Estimates, from a fitted model

Table. ML-estimated thermal conductivity [W/(m K)].
Zn3WN4: 10.8
Ba2CaO2: 4.26
Ba3InSb3: 0.77
Ag2SiS3 (Cmc21): 0.271
BeSiPSb: 22.9
Hf2MnO5: 4.61
RhAsO4: 12.2
SrSi4O9: 2.53
Na2Hf2Te11: 2.52
Ag9BiS6: 0.208
Lu2PbS4: 1.38
Sm3Fe(SO)3: 2.16
Na8GeSe6: 1.08
CsN (P63/mmc): 1.21
BaB4S7: 1.99
NaNiSb: 15.2
Ba0.8Mg0.2CO3: 1.81
Pb0.85Sn0.15S: 0.79
Eu4MnS6O: 1.59
MnFeSn: 6.5
Mg2Sc3H13: 6.8
Na2InFe2As2P: 4.03
K2AsI5O15: 0.90
Cd0.54Mn0.46Te: 1.72
CrOF: 8.3
Sb0.3Nb2.7O: 13.1
Li8SnSb4: 1.89
Mg2Te4Ge: 1.25
CsTiF5: 1.06
Ca4GdFe3O10: 3.44
Mg(CdSb)2: 1.27
Pb0.42Sn0.58S: 0.52